- Ca3Mg6Ga2Fe4Au6 (Cmmm): ML-DFT-r2SCAN ΔHf -0.39 eV/atom
- ReBO4 (I41/amd): ML-DFT-r2SCAN ΔHf -1.84 eV/atom
- Y6ZnGa6Ag2 (P-42m): ML-DFT-r2SCAN ΔHf -0.61 eV/atom
- Tl2Y2Ge2O (I4/mmm): ML-r²SCAN+rVV10 ΔHf -1.17 eV/atom
- Ba6RhN (C2/m): ML-r²SCAN+rVV10 ΔHf -0.29 eV/atom
- Bi3PuO4Cl4 (Pmm2): ML-DFT-r2SCAN ΔHf -1.89 eV/atom
- C16H14Cl3N3O (P-1): ML-r²SCAN+rVV10 ΔHf -0.11 eV/atom
- Cs4Si4Sn24OsPt3 (R3m): ML-DFT-r2SCAN ΔHf -0.13 eV/atom
- Li11NbZn2B3Pt22 (P1): ML-DFT-r2SCAN ΔHf -0.61 eV/atom
- Rb2PbS3 (C2/m): ML-r²SCAN+rVV10 ΔHf -0.90 eV/atom
- CrCd2AgPdAu2 (P1): ML-DFT-r2SCAN ΔHf -0.18 eV/atom
- CoGaB (P2/c): ML-DFT-r2SCAN ΔHf -0.12 eV/atom